At the ML-r2SCAN with HSE06's shift level, melt-quenched amorphous Ga17Ge41Se42 (at.%) (remark: a learned potential made the glass; this method failed a lab check) shows a predicted Tauc gap of 0.8 eV.

At the ML-r2SCAN with HSE06's shift level, melt-quenched amorphous (GeO2)0.844(Bi2O3)0.116(Ta2O5)0.04 (remark: a learned potential made the glass; this method failed a lab check) shows a predicted Tauc gap of 4.6 eV.

At the ML-r2SCAN with HSE06's shift level, melt-quenched amorphous (P2O5)0.69(Al2O3)0.31 (remark: a learned potential made the glass; this method failed a lab check) shows a predicted Tauc gap of 7.5 eV.

At the ML-r2SCAN with HSE06's shift level, melt-quenched amorphous (HfO2)0.56(WO3)0.24(SiO2)0.2 (remark: a learned potential made the glass; this method failed a lab check) shows a predicted Tauc gap of 4.3 eV.

At the ML-r2SCAN with HSE06's shift level, melt-quenched amorphous Ge3Te16S81 (at.%) (remark: a learned potential made the glass; this method failed a lab check) shows a predicted Tauc gap of 1.5 eV.

According to ML-r2SCAN with HSE06's shift, melt-quenched amorphous (Ga2O3)0.65(Sc2O3)0.35 (remark: a learned potential made the glass; this method failed a lab check) has a predicted Tauc gap of 4.3 eV.

At the ML-r2SCAN with HSE06's shift level, melt-quenched amorphous (Y2O3)0.4(SiO2)0.519(Al2O3)0.081 (remark: a learned potential made the glass; this method failed a lab check) shows a predicted Tauc gap of 6.1 eV.

At the ML-r2SCAN with HSE06's shift level, melt-quenched amorphous (TiO2)0.677(HfO2)0.247(Lu2O3)0.075 (remark: a learned potential made the glass; this method failed a lab check) shows a predicted Tauc gap of 4.2 eV.